README: all listed values are machine-learned estimates of what the stated method would give and should not be cited as calculations or measurements. Some random noise has been added.

For the pair binding energy for neutral defects (energy cost of separating the pair) of the (Ca_Si–V_Si) defect complex in diamond cubic Si, estimated HSE yields 3.23 eV.
[estimated HSE] The binding energy (positive if they attract) (between neutral defects) for a substitutional H atom complexed with the C interstitial in α-germanium is 3.2 eV.
Next is the CuZn(110)/Ni<sub>2</sub>B(101) (CuAl2 structure) stack with 1.0e15 atoms/cm² of N between the layers (remark: not checked against measurements), where estimated r²SCAN puts the relaxed separation work (lower of the values for leaving the impurity on the film or on the substrate) at 1.39 J/m2.
The relaxed work of adhesion for a layer of Rh(001) on a substrate of MgGa<sub>2</sub>O<sub>4</sub>(001) (spinel structure) with B at a dose of 7.2e14 cm^-2 sandwiched between them (remark: not checked against measurements), according to estimated r²SCAN, is about 1.4 J/m2.
The estimated r²SCAN work of separation (relaxed separated slabs minus the joined interface, per unit area, with the impurity on its preferred side) for an overlayer of Sn(100) on Al<sub>2</sub>O<sub>3</sub>(100) (β-gallia structure) with H at a coverage of 0.90 ML at the buried interface (remark: not checked against measurements) is about 0.1 J/m2.
Question: For S occupying one Se site and an empty W lattice site on neighbouring sites in 1L WSe<sub>2</sub>, what is the pair dissociation energy (energy needed to split the neutral pair into isolated neutral defects) in estimated HSE? Answer: 0.4 eV.
Result for Re(0001)/AlN(11-20) (wurtzite structure) with 7.5 atoms/nm² of Mg between film and substrate (remark: this method failed its lab check), estimated r²SCAN+rVV10 level, relaxed work of separation: 1.9 J/m2.
Turning to a film of Sn(100) on ZrSiO<sub>4</sub>(101) (zircon structure) with 1.2e15 atoms/cm² of F at the interface (remark: not checked against measurements), the estimated r²SCAN relaxed interfacial work of separation amounts to 1.48 J/m2.
In the case of interstitial Li neighboring interstitial Ni in zinc blende SiGe (F-43m, #216, ordered alloy structure), the binding energy of the complex (positive means attraction) for neutral defects from estimated HSE is 0.9 eV.
Note that the estimated r²SCAN segregation energy (minimum dopant energy over interface sites minus its energy within the semiconductor) for an interstitial Ru atom at the Si(110) face beneath a layer of ZrSi<sub>2</sub> (C49) (remark: an idealized interface) is -2.3 eV.
The estimated r²SCAN value of the dopant segregation energy (best interface site relative to the semiconductor interior, negative if the interface is preferred) for the vanadium interstitial at the boundary between SiGe(110) and a film of TaB<sub>2</sub> (remark: an idealized interface) is -2.3 eV.
Estimated r²SCAN segregation energy (best interface site versus semiconductor bulk, negative values favour pile-up) for Pd at an interstitial site in the interfacial region of Sr/Ge(001) (remark: an idealized interface): -1.8 eV.
Question: For an overlayer of Cd(0001) on B-terminated ScB<sub>2</sub>(11-21) (aluminium diboride structure) with N at a coverage of 1.00 ML at the buried interface (remark: not checked against measurements), what is the separation energy per unit area (after relaxation, impurity kept on the side that minimizes the energy) in estimated r²SCAN? Answer: about 0.93 J/m2.
The estimated HSE functional places the E_b for neutral defects (isolated defects minus complex) for a complex of a substitutional chromium impurity and a substitutional boron impurity in germanium at 0.02 eV.
The estimated r²SCAN value of the relaxed separation work (lower of the values for leaving the impurity on the film or on the substrate) for a layer of Ag(111) on a substrate of Ta-terminated TaN(0001) (ε-TaN structure) with O at an areal density of 5.4 nm^-2 sandwiched between them (remark: not checked against measurements) is 0.96 J/m2.
Checked the estimated r²SCAN+rVV10 work of adhesion (energy per area to part the interface into relaxed surfaces, leaving the impurity where the energy is lower) for Zr-terminated ZrB<sub>2</sub>(0001) (aluminium diboride structure) covered first with a sheet density of 1.2e15 Al atoms per cm² and then with Ce(001) (remark: this method has passed no lab check, and failed one on pairs that react) and got about 2.9 J/m2.
